Formula & Space group & System & Theory & Remark & Result \\
\hline
Y3NTe & Cmcm & - & ML-r2SCAN & - & estimated band-gap energy 0.00 eV \\
CuZr2Se4 & Cmmm & - & ML-r2SCAN & without LO-TO splitting & highest-frequency Γ mode without LO–TO splitting 248 1/cm \\
GeF2 & R3m & point defect H_i & an ML model of the study of a defect (r²SCAN+rVV10, against HSE06's band edges) & further charges may be stable & mid-gap defect formation energy in the most favourable chemical-potential limit 1.63 eV \\
(11-2)-oriented SnC6P2H18F4 surface & P2_1/c & - & ML-r²SCAN+rVV10 & - & γ_surf 0.14 J m-2 \\